Surrogate-model predictions

1. Cu2HgSiTe4(110) covered by SrS2(112): ML-r²SCAN+rVV10 interfacial work of separation 0.83 J/m2
2. film of Ga(010) on Li-terminated LiAlO2(101) (γ-LiAlO2 structure): ML-r²SCAN+rVV10 (remark: this method failed a lab check: a work of adhesion's change between two substrates) interfacial work of separation 0.64 J/m2
3. P4/mmm FeNi(101) on I4/mmm In(001): ML-r²SCAN+rVV10 interfacial work of separation 2.28 J/m2
4. La(111) on Na2O(110) (antifluorite structure): ML-r²SCAN+rVV10 (remark: this method failed a lab check: a work of adhesion's change between two substrates) interfacial work of separation 1.49 J/m2
5. Mo(110) covered by Ta2B(211): ML-r²SCAN+rVV10 interfacial work of separation 5.34 J/m2
6. P21/m HfSe3(001) on Fm-3m LiF(100): ML-r²SCAN+rVV10 interfacial work of separation 0.26 J/m2
7. P42/nmc Nb4O5(100) on R-3c AlF3(10-14): ML-r²SCAN+rVV10 (remark: this method failed a lab check: work of separation) interfacial work of separation 2.34 J/m2
8. P63/mmc Hf2S(0001) on P4/mmm MnIr(112): ML-r²SCAN+rVV10 interfacial work of separation 4.34 J/m2
9. ScS(100) covered by Fe2B(001): ML-r²SCAN+rVV10 interfacial work of separation 2.83 J/m2
10. hexagonal Si3N4(10-10) covered by K2SiF6(110): ML-r²SCAN+rVV10 interfacial work of separation 0.99 J/m2
11. MgAu(100) covered by CoPt(001): ML-r²SCAN+rVV10 interfacial work of separation 3.09 J/m2
12. LuRh2(110) covered by CoSi2(110): ML-r²SCAN+rVV10 interfacial work of separation 4.17 J/m2